Properties predicted by machine learning for possibly hypothetical materials

ML-HSE06 with spin–orbit coupling run on In0.3125Ga0.6875As/GaAs0.1875Sb0.8125 on In0.5Al0.5As(001) (remark: this method failed a lab check) finished: hole barrier from the first layer into the second = -0.62 eV
ML-r²SCAN run on rhombohedral gallium fluoride finished: mean lattice thermal conductivity with one isotope of each element at 300 K by the Boltzmann equation in r2SCAN = 12.4 W/(m K)
ML-r²SCAN+D3 run on a-Ga38Ge20Se11S31 (at.%) (remark: a learned potential made the glass) finished: formation energy = -0.42 eV/atom
ML-r²SCAN run on Al5Zn7NiAg (space group C2/m, monoclinic), aluminum–zinc anti-site defect pair, charge: 0 finished: energy to exchange two nearby atoms = -0.08 eV
ML-r²SCAN run on Zr4NbZn3 (space group P4/mmm) finished: shear modulus = 38.4 GPa
ML-HSE06 run on KBiTe2 (space group Fd-3m, cubic) finished: predicted band gap = 1.81 eV
ML-r²SCAN+rVV10 run on Cs2NaCaH5 (space group I4mm) finished: hole mass = 1.46 m_e
ML-r²SCAN run on amorphous Ga51Zr33Ti16 oxide (remark: a learned potential made the glass) finished: static dielectric constant = 17.4